Estimates from a network trained on simulations for known or invented materials:

Crystal & Method & Remark & Predicted optical band gap (Tauc) [eV] \\
\hline
non-crystalline Hf$_{0.53}$Zr$_{0.47}$O$_{0.63}$N$_{0.91}$ & ML-r2SCAN with HSE06's shift & a learned potential made the glass; this method failed a lab check & 2.93 \\
amorphous Sb29Ge28Ag43 & ML-r2SCAN with HSE06's shift & a learned potential made the glass; this method failed a lab check & 0.53 \\
amorphous Si96Hf4 oxide & ML-r2SCAN with HSE06's shift & a learned potential made the glass; this method failed a lab check & 7.22 \\
amorphous N48Si32Ba20 oxide & ML-r2SCAN with HSE06's shift & a learned potential made the glass; this method failed a lab check & 4.67 \\
non-crystalline Hf$_{0.65}$Zr$_{0.18}$Ta$_{0.1}$Si$_{0.07}$O$_{0.82}$N$_{0.82}$ & ML-r2SCAN with HSE06's shift & a learned potential made the glass; this method failed a lab check & 3.19 \\
amorphous Ba54Nb25Si21 oxide & ML-r2SCAN with HSE06's shift & a learned potential made the glass; this method failed a lab check & 4.89 \\
non-crystalline Te$_{0.62}$Zr$_{0.38}$O$_{2}$ & ML-r2SCAN with HSE06's shift & a learned potential made the glass; this method failed a lab check & 3.78 \\
non-crystalline HfO$_{2}$-SiO$_{2}$-Ta$_{2}$O$_{5}$ (35.4 mol% SiO$_{2}$ and 4.2 mol% Ta$_{2}$O$_{5}$, balance HfO$_{2}$) & ML-r2SCAN with HSE06's shift & a learned potential made the glass; this method failed a lab check & 5.41 \\
amorphous W54P23Y23 oxide & ML-r2SCAN with HSE06's shift & a learned potential made the glass; this method failed a lab check & 4.38 \\
non-crystalline In$_{48}$Te$_{45}$Se$_{7}$ & ML-r2SCAN with HSE06's shift & a learned potential made the glass; this method failed a lab check & 0.75 \\
non-crystalline La$_{0.74}$Zr$_{0.26}$O$_{1.44}$N$_{0.13}$ & ML-r2SCAN with HSE06's shift & a learned potential made the glass; this method failed a lab check & 3.80 \\
non-crystalline SrO/ZrO$_{2}$/Al$_{2}$O$_{3}$-doped TiO$_{2}$ (6.2 mol% SrO, 5.2 mol% ZrO$_{2}$ and 4.2 mol% Al$_{2}$O$_{3}$) & ML-r2SCAN with HSE06's shift & a learned potential made the glass; this method failed a lab check & 4.09 \\
amorphous As20Hf5Se75 & ML-r2SCAN with HSE06's shift & a learned potential made the glass; this method failed a lab check & 1.52 \\
non-crystalline As$_{41}$Se$_{35}$S$_{24}$ & ML-r2SCAN with HSE06's shift & a learned potential made the glass; this method failed a lab check & 1.71 \\
non-crystalline Ag$_{55}$Se$_{39}$As$_{6}$ & ML-r2SCAN with HSE06's shift & a learned potential made the glass; this method failed a lab check & 0.94 \\
non-crystalline Hf$_{0.52}$Zr$_{0.29}$Si$_{0.19}$O$_{2}$ & ML-r2SCAN with HSE06's shift & a learned potential made the glass; this method failed a lab check & 5.41 \\
non-crystalline S$_{39}$Ge$_{25}$Sb$_{25}$Se$_{11}$ & ML-r2SCAN with HSE06's shift & a learned potential made the glass; this method failed a lab check & 0.99 \\
non-crystalline Al$_{2}$O$_{3}$-Y$_{2}$O$_{3}$-HfO$_{2}$ (33.3 mol% HfO$_{2}$ and 26.7 mol% Y$_{2}$O$_{3}$, balance Al$_{2}$O$_{3}$) & ML-r2SCAN with HSE06's shift & a learned potential made the glass; this method failed a lab check & 5.79 \\
non-crystalline Ge$_{40}$Sb$_{31}$Se$_{29}$ & ML-r2SCAN with HSE06's shift & a learned potential made the glass; this method failed a lab check & 0.35 \\
amorphous P54Si46 oxynitride with 7% N & ML-r2SCAN with HSE06's shift & a learned potential made the glass; this method failed a lab check & 6.88 \\
non-crystalline Si$_{0.7}$Al$_{0.3}$O$_{1.42}$N$_{0.29}$ & ML-r2SCAN with HSE06's shift & a learned potential made the glass; this method failed a lab check & 5.93 \\
non-crystalline TeO$_{2}$-Bi$_{2}$O$_{3}$-ZnO-HfO$_{2}$ (11.1 mol% Bi$_{2}$O$_{3}$, 8.9 mol% ZnO and 6.7 mol% HfO$_{2}$, balance TeO$_{2}$) & ML-r2SCAN with HSE06's shift & a learned potential made the glass; this method failed a lab check & 3.64 \\
non-crystalline Ta$_{2}$O$_{5}$-ZrO$_{2}$-TeO$_{2}$ (27.7 mol% ZrO$_{2}$ and 18.5 mol% TeO$_{2}$, balance Ta$_{2}$O$_{5}$) & ML-r2SCAN with HSE06's shift & a learned potential made the glass; this method failed a lab check & 4.48 \\
non-crystalline Al$_{0.61}$Ge$_{0.39}$O$_{0.78}$N$_{0.61}$ & ML-r2SCAN with HSE06's shift & a learned potential made the glass; this method failed a lab check & 3.89 \\
non-crystalline Si$_{0.48}$Ba$_{0.36}$Zr$_{0.16}$O$_{1.5}$N$_{0.1}$ & ML-r2SCAN with HSE06's shift & a learned potential made the glass; this method failed a lab check & 5.07 \\
non-crystalline Si$_{0.92}$Sr$_{0.08}$O$_{1.28}$N$_{0.43}$ & ML-r2SCAN with HSE06's shift & a learned potential made the glass; this method failed a lab check & 5.56 \\
non-crystalline SnO$_{2}$-Al$_{2}$O$_{3}$-SiO$_{2}$-In$_{2}$O$_{3}$ (14.3 mol% Al$_{2}$O$_{3}$, 9.5 mol% SiO$_{2}$ and 4.8 mol% In$_{2}$O$_{3}$, balance SnO$_{2}$) & ML-r2SCAN with HSE06's shift & a learned potential made the glass; this method failed a lab check & 2.79 \\
amorphous Ta64Ti30Sc6 oxide & ML-r2SCAN with HSE06's shift & a learned potential made the glass; this method failed a lab check & 4.36 \\
non-crystalline Se$_{68}$Te$_{17}$Ge$_{15}$ & ML-r2SCAN with HSE06's shift & a learned potential made the glass; this method failed a lab check & 1.33 \\
amorphous Zr71Sc13Y10Ba6 oxide & ML-r2SCAN with HSE06's shift & a learned potential made the glass; this method failed a lab check & 5.19 \\
non-crystalline Bi$_{2}$O$_{3}$-Ga$_{2}$O$_{3}$-PbO (18.2 mol% PbO and 13.6 mol% Ga$_{2}$O$_{3}$, balance Bi$_{2}$O$_{3}$) & ML-r2SCAN with HSE06's shift & a learned potential made the glass; this method failed a lab check & 3.02 \\
non-crystalline Ta$_{2}$O$_{5}$-HfO$_{2}$-ZrO$_{2}$ (29.2 mol% HfO$_{2}$ and 16.9 mol% ZrO$_{2}$, balance Ta$_{2}$O$_{5}$) & ML-r2SCAN with HSE06's shift & a learned potential made the glass; this method failed a lab check & 4.74 \\